At the ML-r²SCAN level, amorphous boron-carbon (58 at.% B and 42 at.% C, mass density 2.449 g cm⁻³) (remark: a learned potential made the glass) shows a static dielectric constant of 14.8. According to ML-r²SCAN, amorphous In-Ta-Zn-Mg-O (cation ratio In:Ta:Zn:Mg = 71:19:6:4) (remark: a learned potential made the glass) has a static dielectric constant of 17.6. According to ML-r²SCAN, amorphous Si46B44Al10 oxide (remark: a learned potential made the glass) has a static dielectric constant of 3.82. At the ML-r²SCAN level, amorphous germanium-selenium-sulfur (17 at.% Ge, 36 at.% Se and 47 at.% S) (remark: a learned potential made the glass) shows a static dielectric constant of 6.14. At the ML-r²SCAN level, amorphous Si60C32N8 at 2.417 g/cm³ (remark: a learned potential made the glass) shows a static dielectric constant of 14.2. At the ML-r²SCAN level, amorphous In71Ga22Zr7 oxide (remark: a learned potential made the glass) shows a static dielectric constant of 15.9. According to ML-r²SCAN, amorphous Si-Al-Ta-O (cation ratio Si:Al:Ta = 54:42:4) (remark: a learned potential made the glass) has a static dielectric constant of 5.48. At the ML-r²SCAN level, amorphous Si-Zn-Hf-O (cation ratio Si:Zn:Hf = 48:47:5) (remark: a learned potential made the glass) shows a static dielectric constant of 8.0. According to ML-r²SCAN, amorphous Hf70Ta30 oxide (remark: a learned potential made the glass) has a static dielectric constant of 19.1. At the ML-r²SCAN level, amorphous In-Zn-Ge-O (cation ratio In:Zn:Ge = 38:36:26) (remark: a learned potential made the glass) shows a static dielectric constant of 13.1. At the ML-r²SCAN level, amorphous (B0.74Al0.26)2O3 (remark: a learned potential made the glass) shows a static dielectric constant of 4.31. At the ML-r²SCAN level, amorphous tin-germanium-selenium (15 at.% Sn, 19 at.% Ge and 66 at.% Se) (remark: a learned potential made the glass) shows a static dielectric constant of 12.0. According to ML-r²SCAN, amorphous Nb-Si-Mg-O (cation ratio Nb:Si:Mg = 44:36:20) (remark: a learned potential made the glass) has a static dielectric constant of 11.2. According to ML-r²SCAN, amorphous aluminum-germanium-antimony-selenium (7 at.% Al, 4 at.% Ge, 19 at.% Sb and 70 at.% Se) (remark: a learned potential made the glass) has a static dielectric constant of 16.5. According to ML-r²SCAN, amorphous Sn52In23Zr21Ge4 oxide (remark: a learned potential made the glass) has a static dielectric constant of 16.1. At the ML-r²SCAN level, amorphous Sn-Zr-Nb-O (cation ratio Sn:Zr:Nb = 54:26:20) (remark: a learned potential made the glass) shows a static dielectric constant of 17.6. According to ML-r²SCAN, amorphous Ga-In-Al-Zn-O (cation ratio Ga:In:Al:Zn = 64:22:9:5) (remark: a learned potential made the glass) has a static dielectric constant of 12.2. At the ML-r²SCAN level, amorphous (Hf0.64Si0.25Zr0.11)O2 (remark: a learned potential made the glass) shows a static dielectric constant of 14.5. According to ML-r²SCAN, amorphous Al64Hf36 oxynitride with 23% N (remark: a learned potential made the glass) has a static dielectric constant of 13.5. According to ML-r²SCAN, amorphous zirconium-selenium (31 at.% Zr and 69 at.% Se) (remark: a learned potential made the glass) has a static dielectric constant of 20.1. According to ML-r²SCAN, amorphous Si23.9Y15.3O40.7N20.1 (remark: a learned potential made the glass) has a static dielectric constant of 11.5. At the ML-r²SCAN level, amorphous bismuth-indium-selenium (19 at.% Bi, 12 at.% In and 69 at.% Se) (remark: a learned potential made the glass) shows a static dielectric constant of 22.7. According to ML-r²SCAN, amorphous Au87P13 at 2.448 g/cm³ (remark: a learned potential made the glass) has a static dielectric constant of 19.6. At the ML-r²SCAN level, amorphous Sc-Hf-O (cation ratio Sc:Hf = 62:38) (remark: a learned potential made the glass) shows a static dielectric constant of 20.2. According to ML-r²SCAN, amorphous Te/K-doped SnO2 (20 cation % Te and 4 cation % K) (remark: a learned potential made the glass) has a static dielectric constant of 14.8. According to ML-r²SCAN, amorphous germanium-silicon-antimony-sulfur (3 at.% Ge, 7 at.% Si, 6 at.% Sb and 84 at.% S) (remark: a learned potential made the glass) has a static dielectric constant of 6.12. According to ML-r²SCAN, amorphous strontium-silicon-tellurium-sulfur (26 at.% Sr, 19 at.% Si, 19 at.% Te and 36 at.% S) (remark: a learned potential made the glass) has a static dielectric constant of 12.0. At the ML-r²SCAN level, amorphous Hf-doped Ta2O5 (7 cation % Hf) (remark: a learned potential made the glass) shows a static dielectric constant of 19.1. According to ML-r²SCAN, amorphous Ta-Si-Zr-La-O (cation ratio Ta:Si:Zr:La = 42:21:19:18) (remark: a learned potential made the glass) has a static dielectric constant of 16.4. At the ML-r²SCAN level, amorphous Ca82Bi18 oxide (remark: a learned potential made the glass) shows a static dielectric constant of 15.7. At the ML-r²SCAN level, amorphous La-Ba-O (cation ratio La:Ba = 59:41) (remark: a learned potential made the glass) shows a static dielectric constant of 21.1. At the ML-r²SCAN level, amorphous Si-Y-O (cation ratio Si:Y = 53:47) (remark: a learned potential made the glass) shows a static dielectric constant of 10.3.